Surrogate-model predictions

{"compound": "α-Al2O3", "space_group": "R-3c", "system": "F on O's site next to interstitial C", "method": "estimated HSE06", "remark": "shallow levels aren't counted", "transition level above valence band (+5/+3) [eV]": 1.62}
{"compound": "monoclinic hafnium oxide", "system": "Y-Cr pair (Y_Hf–Cr_i)", "method": "estimated HSE06", "remark": "shallow levels aren't counted", "transition level above valence band (+1/0) [eV]": 3.04}